Machine-learning estimates, not calculations

When W on Al's site next to a vacancy of Al in θ-Al2O3 (C2/m) is calculated with estimated hybrid DFT (HSE06), the binding energy (positive if they attract) (W_Al(+2) + v_Al(-2) → W_Al–v_Al(0)) is 3.42 eV.
When a defect pair of W on the Ga site and Zn on the Ga site in beta-Ga2O3 is calculated with ML-predicted hybrid DFT (HSE06), the binding energy (positive if they attract) (W_Ga(+3) + Zn_Ga(-1) → W_Ga–Zn_Ga(+2)) is 1.35 eV.
When S on O's site next to a vacancy of O in α-quartz GeO2 (P3121) is calculated with ML-predicted hybrid DFT (HSE06), the binding energy (positive if they attract) (S_O(0) + v_O(0) → S_O–v_O(0)) is 0.4 eV.
When Ga on Hf's site next to La on Hf's site in HfZrO4 (Pc) (an ordered alloy) is calculated with ML-predicted hybrid DFT (HSE06), the binding energy (positive if they attract) (between neutral defects) is 1.11 eV.
We ran surrogate hybrid DFT (HSE06) on a defect pair of W on the Zr site and a Cu interstitial in monoclinic ZrO2 (P21/c) and found that its binding energy (positive if they attract) (W_Zr(-1) + Cu_i(-1) → W_Zr–Cu_i(-2)) is 0.49 eV.
We ran ML-hybrid DFT (HSE06) on Hf on Y's site next to interstitial K in cubic Y2O3 (Ia-3) and found that its binding energy (positive if they attract) (Hf_Y(0) + K_i(+1) → Hf_Y–K_i(+1)) is 0.23 eV.
We ran ML-predicted hybrid DFT (HSE06) on Cl on As's site next to F on As's site in cubic BAs (F-43m) and found that its binding energy (positive if they attract) (Fermi level at mid-gap) is 1.31 eV.
We ran estimated hybrid DFT (HSE06) on N on F's site next to Y on Ca's site in CaF2 (Fm-3m) and found that its binding energy (positive if they attract) (N_F(0) + Y_Ca(+1) → N_F–Y_Ca(+1)) is 0.28 eV.
We ran ML-predicted hybrid DFT (HSE06) on interstitial Cu next to interstitial Si in diamond cubic Si (Fd-3m) and found that its binding energy (positive if they attract) (between neutral defects) is 1.43 eV.
We ran ML-estimated hybrid DFT (HSE06) on a defect pair of C on the Si site and Cl on the C site in zinc-blende SiC and found that its binding energy (positive if they attract) (between neutral defects) is 2.43 eV.
When a defect pair of Na on the B site and a Cu interstitial in zinc-blende BN is calculated with ML-predicted hybrid DFT (HSE06), the binding energy (positive if they attract) (Na_B(-2) + Cu_i(+1) → Na_B–Cu_i(-1)) is 2.62 eV.
We ran ML-estimated hybrid DFT (HSE06) on a defect pair of Cl on the N site and a H interstitial in wurtzite AlN and found that its binding energy (positive if they attract) (between neutral defects) is 3.51 eV.
We ran ML-hybrid DFT (HSE06) on a defect pair of B on the Si site and I on the O site in low quartz (SiO2) and found that its binding energy (positive if they attract) (B_Si(0) + I_O(+2) → B_Si–I_O(+2)) is 3.22 eV.
When Mg on Ga's site next to Mg on Ga's site in zinc-blende GaAs (F-43m) is calculated with ML-estimated hybrid DFT (HSE06), the binding energy (positive if they attract) (Mg_Ga(-1) + Mg_Ga(-1) → Mg_Ga–Mg_Ga(-2)) is -0.32 eV.
We ran surrogate hybrid DFT (HSE06) on Si on Ga's site next to Y on In's site in InGaZnO4 (P2/m) (an ordered alloy) and found that its binding energy (positive if they attract) (Si_Ga(+1) + Y_In(0) → Si_Ga–Y_In(+1)) is 0.11 eV.
We ran estimated hybrid DFT (HSE06) on a defect pair of I on the O site and Sn on the Zn site in B4 ZnO and found that its binding energy (positive if they attract) (Fermi level at the valence band's top) is -1.26 eV.
We ran ML-predicted hybrid DFT (HSE06) on a defect pair of O on a lattice site and a Na interstitial in C (Fd-3m) and found that its binding energy (positive if they attract) (O_C(0) + Na_i(+1) → O_C–Na_i(+1)) is 1.48 eV.
When La on W's site next to Nb on W's site in 2H-WSe2 (P63/mmc) is calculated with ML-estimated hybrid DFT (HSE06), the binding energy (positive if they attract) (between neutral defects) is 0.7 eV.
We ran estimated hybrid DFT (HSE06) on a defect pair of Li on the Hf site and N on the O site in HfO2 (Pca21) and found that its binding energy (positive if they attract) (Li_Hf(-3) + N_O(0) → Li_Hf–N_O(-3)) is 0.16 eV.
When a defect pair of C on a lattice site and O on a lattice site in diamond-cubic Ge is calculated with surrogate hybrid DFT (HSE06), the binding energy (positive if they attract) (Fermi level at the valence band's top) is 0.59 eV.
When a defect pair of Ti on the Si site and Ti on the Si site in β-Si3N4 is calculated with ML-predicted hybrid DFT (HSE06), the binding energy (positive if they attract) (Fermi level at the conduction band's bottom) is -1 eV.
When a defect pair of As on the Te site and a Li interstitial in zinc-blende CdTe is calculated with estimated hybrid DFT (HSE06), the binding energy (positive if they attract) (As_Te(-1) + Li_i(+1) → As_Te–Li_i(0)) is 0.5 eV.
We ran estimated hybrid DFT (HSE06) on a defect pair of B on the Sn site and a F interstitial in rutile SnO2 and found that its binding energy (positive if they attract) (Fermi level at the conduction band's bottom) is -0.06 eV.
When Mn on Ga's site next to Mn on Ga's site in wurtzite GaN (P63mc) is calculated with ML-predicted hybrid DFT (HSE06), the binding energy (positive if they attract) (between neutral defects) is 0.56 eV.